Neural-network predictions

## trigonal K2Pd(CN)6 (P-31m, trigonal)
ML-r²SCAN results
ε_s: 3.80

## rhombohedral La6RhO12 (R-3, rhombohedral)
ML-r²SCAN and HSE06 results
ε_s: 25.2

## Be2BPN4 (Pc)
ML-r²SCAN results
ε_s: 8.2

## orthorhombic MgTe2O5 (Pbcn, orthorhombic)
ML-r²SCAN results
ε_s: 14.2

## Ra3Sr12Nd4W4O33 (C2/m)
ML-r²SCANh results
ε_s: 28.2

## trigonal Ta2O2(SO4)3 (P3121, trigonal)
ML-r²SCAN results
ε_s: 10.2

## orthorhombic SbN (P212121, orthorhombic)
ML-r²SCAN results
ε_s: 17.4

## tetragonal NaMg2AlS4 (I-4, tetragonal)
ML-r²SCANh results
ε_s: 6.17

## monoclinic NaBaYWO6 (C2/m, monoclinic)
ML-PBE0 results
ε_s: 31.1

## orthorhombic Mn3SiSe5 (P2221, orthorhombic)
ML-r²SCAN and r²SCAN+rVV10 results
ε_s: 11.2

## orthorhombic Sr3Pd2PtO9 (Pna21, orthorhombic)
ML-r²SCAN results
ε_s: 15.8

## rhombohedral Lu3RuO6 (R-3, rhombohedral)
ML-r²SCAN results
ε_s: 14.6

## trigonal PbHfV2O8 (P-3m1, trigonal)
ML-r²SCAN results
ε_s: 27.1

## orthorhombic Sn3BN5 (Pnma, orthorhombic)
ML-r²SCAN results
ε_s: 15.9

## monoclinic NaCeSiS4 (P21/m, monoclinic)
ML-r²SCANh results
ε_s: 12.4

## triclinic Sc9Mo3Os3WO16 (P-1, triclinic)
ML-r²SCAN+U and HSE06 results
ε_s: 20.3